| compound | symmetry | theory | reflectance (λ = 550 nm) [%] |
|---|---|---|---|
| ZrPdNiGa | #216 | ML-r2SCAN | 45 |
| BaAg8Bi3 | #156 | ML-r2SCAN | 61 |
| Cu3Ni2Ge3 | Cmcm | ML-r2SCAN | 57 |
| Ca2Ga | #12 | ML-r2SCAN | 59 |
| Nb6RhIn | #200 | ML-r2SCAN | 66 |
| Au3CoMn2 | P4/mmm | ML-r2SCAN | 56 |
| TiMo2Mn | F-43m | ML-r2SCAN | 60 |
| LuNi2Al3 | #191 | ML-r2SCAN | 45 |
| Hf2MoZn | P4/mmm | ML-r2SCAN | 45 |
| La8Al43SnAs7 | #48 | ML-r2SCAN | 67 |
| Zr3Ta3TiSi5C | #6 | ML-r2SCAN | 50 |
| Ti2TaB6 | #166 | ML-r2SCAN | 51 |
| Ba3Cu2As4 | C2/m | ML-r2SCAN+rVV10 | 40 |
| Ti4In | #87 | ML-r2SCAN | 54 |
| KTi5Te8 | #12 | ML-r2SCAN | 35 |
| BaCu8Rh4 | #139 | ML-r2SCAN | 56 |
| BaCaPd2 | #38 | ML-r2SCAN | 42 |
| Zn2Co2Sn | Immm | ML-r2SCAN | 51 |
| Ca2ZnSiN | #123 | ML-r2SCAN | 37 |
| CoAg3Ni2 | #97 | ML-r2SCAN | 63 |
| Zn2Ir9Ag | #123 | ML-r2SCAN | 73 |
| Cu2Au5Ir5 | C2/m | ML-r2SCAN | 68 |
| AgAu2In3 | Immm | ML-r2SCAN | 79 |
| SrTiAlZn4Cu2 | Amm2 | ML-r2SCAN | 59 |